Estimated by a model fitted to DFT

{"formula": "alpha-Al2O3", "case": "Zr(Al)–S(O) center", "xc": "estimated hybrid DFT (HSE06)", "binding energy (energy released on pairing) for neutral defects [eV]": 0.31}
{"formula": "CaF2", "sg": "Fm-3m", "case": "Br migration by the interstitial mechanism, fluorite-type, charge +1", "xc": "estimated DFT (r2SCAN)", "migration barrier [eV]": 1.3}
{"formula": "ordered Hf0.5Zr0.5O2", "sg": "Pc", "case": "Na(i)–B(Hf) center, modeled as an ordered alloy", "xc": "surrogate hybrid DFT (HSE06)", "binding energy (energy released on pairing) for B(Hf)′ + Na(i)^• -> (B(Hf)–Na(i))^× [eV]": 1.28}
{"formula": "hexagonal GaN", "case": "Ta(Ga)–Fe(Ga) center", "xc": "ML-predicted hybrid DFT (HSE06)", "binding energy (energy released on pairing) for Fe(Ga)′ + Ta(Ga)^• -> (Fe(Ga)–Ta(Ga))^× [eV]": 0.92}
{"formula": "monoclinic HfO2", "case": "N(i)–Sn(Hf) center", "xc": "surrogate hybrid DFT (HSE06)", "remark": "shallow levels aren't counted", "(5-/3-) thermodynamic transition level above the valence band edge [eV]": 5.12}
{"formula": "monoclinic Ga2O3", "case": "Be(i)–Cl(O) center", "xc": "surrogate hybrid DFT (HSE06)", "binding energy (energy released on pairing) for neutral defects [eV]": 0.05}
{"formula": "wurtzite OZn", "case": "Mn(i)–Sc(Zn) center", "xc": "ML-estimated hybrid DFT (HSE06)", "binding energy (energy released on pairing) for Sc(Zn)^• + Mn(i)^••• -> (Sc(Zn)–Mn(i))^•••• [eV]": -1.46}
{"formula": "cubic O3Y2", "sg": "Ia-3", "case": "H(i)–Ga(Y) center", "xc": "ML-predicted hybrid DFT (HSE06)", "binding energy (energy released on pairing) for EF at midgap [eV]": 0.58}
{"formula": "zinc-blende GaAs", "sg": "F-43m", "case": "Cu on Ga's site next to interstitial K", "xc": "ML-hybrid DFT (HSE06)", "binding energy (energy released on pairing) for neutral defects [eV]": 1.71}
{"formula": "InGaZnO4", "sg": "P2/m", "case": "Si on Ga's site next to a vacancy of O, an ordered alloy", "xc": "ML-estimated hybrid DFT (HSE06)", "remark": "shallow levels aren't counted", "(+/3+) thermodynamic transition level below the conduction band edge [eV]": 0.53}
{"formula": "rhombohedral perovskite AlLaO3", "case": "Ta(Al)–Sb(Al) center", "xc": "estimated hybrid DFT (HSE06)", "binding energy (energy released on pairing) for Sb(Al)^× + Ta(Al)^•• -> (Sb(Al)–Ta(Al))^•• [eV]": 0.28}
{"formula": "O4SiZr", "sg": "I41/amd", "case": "Va(Si)–As(Si) center", "xc": "estimated hybrid DFT (HSE06)", "binding energy (energy released on pairing) for EF at the VBM [eV]": 0.1}
{"formula": "w-AlN", "case": "N(Al)–Ga(Al) center", "xc": "ML-hybrid DFT (HSE06)", "remark": "shallow levels aren't counted", "(3-/2-) thermodynamic transition level above the valence band edge [eV]": 4.64}
{"formula": "diamond cubic Si", "sg": "Fd-3m", "case": "Ni(i)–Pt(Si) center", "xc": "ML-hybrid DFT (HSE06)", "binding energy (energy released on pairing) for neutral defects [eV]": 0.53}
{"formula": "4H-CSi", "case": "N(i)–Be(Si) center", "xc": "surrogate hybrid DFT (HSE06)", "binding energy (energy released on pairing) for Be(Si)′′ + N(i)^× -> (Be(Si)–N(i))′′ [eV]": 0.95}
{"formula": "low quartz (O2Si)", "case": "Mg(Si)–As(O) center", "xc": "ML-predicted hybrid DFT (HSE06)", "remark": "shallow levels aren't counted", "acceptor ionization energy (-/0) [eV]": 4.07}